Throughout this document, values are a machine-learned model's estimates of what the named functional would produce, not calculations or measurements. Some random noise has been added.

What does ML-estimated r²SCAN give for the best-site segregation energy of the Ga_Si substitutional defect at the plane of contact between Sr and Si(111) (remark: an idealized interface)? -0.7 eV.
The ML-estimated HSE result for the pair binding energy for neutral pair from neutral constituents (positive if bound) of interstitial Li next to interstitial W in diamond cubic Si (Fd-3m) is about 0.78 eV.
In this work, the energy of segregation (dopant at the optimal interface site minus dopant in the semiconductor) for an interface between Ti₃Ir and Si(110) containing a single In atom replacing Si (remark: an idealized interface) at the ML-estimated r²SCAN level is -1.3 eV.
At the ML-estimated r²SCAN+rVV10 level, the interfacial work of separation (both surfaces relaxed, impurity retained by the one that binds it more strongly) for TiN(001) bonded to La-terminated La₂SiO₅(010) (X1 oxyorthosilicate structure) with N at 0.38 monolayer coverage in between (remark: this method failed a lab check: a work of adhesion's change between two substrates) is about 0.98 J/m^2.
At the ML-estimated HSE level, the E_bind (neutral defects, energy cost of separating the pair) for substitutional niobium adjacent to interstitial palladium in diamond-cubic germanium (Fd-3m) is 0.9 eV.
In the ML-estimated HSE description of B on Ge's site next to Se on Ge's site in diamond-cubic Ge (Fd-3m), the pairing energy for neutral defects (> 0 is attractive) is 1.3 eV.
Checked the ML-estimated HSE incremental interstitial binding energy for a complex of one vacancy and one Bi on adjoining lattice sites in Ge (germanium) after capturing one F atom in an interstitial position (remark: all defects neutral) and got 1.7 eV.
